Properties predicted by machine learning for known or invented materials (not first-principles results)

Crystal; Method; Dipole-induced potential shift at the interface [eV]
BaCu2Se2(001)/Ag2MoO4(110) interface, coincidence cell 2; ML-r²SCAN+rVV10; -0.54
Pa-3 ZnSe2(110) on Fm-3m NaCl(100); ML-r²SCAN+rVV10; 0.45
NdHg(111)/MgO(100) interface; ML-r²SCAN+rVV10; 1.28
CaNb2O4(010)/BaAl2O4(0001) interface; ML-r²SCAN+rVV10; -0.44
Co2Al9(101)/Ge(111) interface; ML-r²SCAN+rVV10; -0.56
ZnSe(100)/CsICl2(12-32) interface, coincidence cell 2; ML-r²SCAN+rVV10; 0.54
RbF(100)/Ca4Al6O13(100) interface; ML-r²SCAN+rVV10; -0.64
RuAl(100)/PtF4(100) interface; ML-r²SCAN+rVV10; -4.48
VB2(10-12)/IrF3(01-12) interface; ML-r²SCAN+rVV10; -3.41
LiI(100)/Cs2TeBr6(100) interface; ML-r²SCAN+rVV10; 0.77
Ta4AlC3(0001)/ScAl3N4(010) [wurtzite (11-20)] interface; ML-r²SCAN+rVV10; 2.04
Pnma LaGaO3(100) on F-43m InP(110); ML-r²SCAN+rVV10; -0.81
Pt(111)/Ca3SiO(001) interface; ML-r²SCAN+rVV10; 3.65
Li2ZrF6(10-10)/KPrTe2(10-14) interface; ML-r²SCAN+rVV10; -0.89
cubic CuI(100)/CuBS2(110) interface; ML-r²SCAN+rVV10; 0.65
NbP(001)/Te4O9(0001) interface; ML-r²SCAN+rVV10; -0.40